Surrogate-model predictions

[ML-estimated HSE] 3C-carborundum, complex formed by Bi substituting for C and Cl substituting for Si (BiC–ClSi): binding energy (positive if they attract) (between neutral defects) = 2.28 eV
[ML-predicted HSE] orthorhombic hafnium(IV) oxide (Pca2₁), complex formed by Ag substituting for Hf and La substituting for Hf (AgHf–LaHf) (remark: shallow levels aren't counted): transition level above valence band (-2/-3) = 2.04 eV